Surrogate-model predictions

compound & symmetry & case & method & remark & result \\
\hline
ferroelectric orthorhombic HfO2 & - & Sc atom occupying a Hf site paired with a Co interstitial & estimated HSE06 & shallow levels aren't counted & ε(+3/+2) − E_V 0.29 eV \\
Si2N2O & Cmc21 & nearest-neighbor pair of zirconium substituting for silicon and yttrium in place of one silicon atom & ML-estimated HSE06 & shallow levels aren't counted & transition level above valence band (0/-1) 1.55 eV \\
HfZrO4 & Pc & one Fe atom in place of a host Zr atom as a nearest neighbour of substitutional Li on the Zr site, an ordered alloy & ML-estimated HSE06 & shallow levels aren't counted & transition level for 0/-1 relative to the VBM 1.12 eV \\
4H-SiC & - & single H interstitial next to one Sn atom in place of a host C atom & estimated HSE06 & shallow levels aren't counted & transition level above valence band (+1/-1) 2.01 eV \\
wurtzite AlN & P63mc & Sr_Al-Ti_Al pair & surrogate HSE06 & shallow levels aren't counted & thermodynamic charge transition level (+1/0) from the valence band 0.77 eV \\
zinc-blende GaAs & - & substitutional Te on the As sublattice paired with W on the Ga site & ML-HSE06 & shallow levels aren't counted & transition level above valence band (+1/0) 0.89 eV \\
rhombohedral LaAlO3 & - & complex of the Se-on-O substitution and the Al vacancy at nearest-neighbour separation & surrogate HSE06 & shallow levels aren't counted & -1/-3 level, VBM-referenced 2.31 eV \\
theta-Al2O3 & - & nearest-neighbour pair of substitutional B on the Al site and Hf on the Al sublattice & ML-HSE06 & shallow levels aren't counted & position of the 0/-1 level above the VBM 5.53 eV \\
hexagonal GaN & - & vacant Ga site beside the Ga vacancy & ML-predicted HSE06 & shallow levels aren't counted & 0/-1 charge-state transition energy above the VBM 1.6 eV \\
bixbyite In2O3 & - & interstitial Be next to interstitial F & estimated HSE06 & shallow levels aren't counted & energy of the +2/+1 transition above the valence band top 0.1 eV \\
zircon-type ZrSiO4 & - & complex of Fe on the Si site and Ti at a Si site & ML-HSE06 & shallow levels aren't counted & location of ε(+2/+1) above the valence band edge 0.06 eV \\
bixbyite Sc2O3 & - & F on O's site next to interstitial Cu & surrogate HSE06 & shallow levels aren't counted & transition level above valence band (+2/0) 4.52 eV \\
cubic diamond (C) & - & beryllium atom occupying a carbon site next to a manganese interstitial & surrogate HSE06 & shallow levels aren't counted & 0/-1 level relative to the VBM 3.23 eV \\
fluorite CaF2 & - & Be on Ca's site next to interstitial Ni & ML-HSE06 & shallow levels aren't counted & ε(+2/+1) referenced to the valence band edge 3.68 eV \\
diamond cubic Si & - & Li interstitial paired with an extra, interstitial Si atom & ML-estimated HSE06 & shallow levels aren't counted & +3/+1 charge-state transition energy above the VBM 0.13 eV \\
romarchite (SnO) & - & K-on-Sn substitution next to the Sc-on-Sn substitution & ML-estimated HSE06 & shallow levels aren't counted & 0/-2 thermodynamic level (from VBM) 0.57 eV \\